Machine-learning estimates, not calculations

Compound; Functional; Remark; Work of separation [J/m²]
Fm-3m TiC(100) on P4132 Nb3Al2C(110); surrogate r²SCAN+rVV10; -; 3.2
Nb(100) [Im-3m] on top of AuSn₄(001) [Ccce]; surrogate r²SCAN+rVV10; -; 2.93
ScPd₃(110) [Pm-3m] on top of NbIr(101) [P4/mmm]; surrogate r²SCAN+rVV10; -; 3.67
Im-3m Na(110) on Pm-3m KMnF3(111); surrogate r²SCAN+rVV10; this method failed a lab check: work of separation; 1.17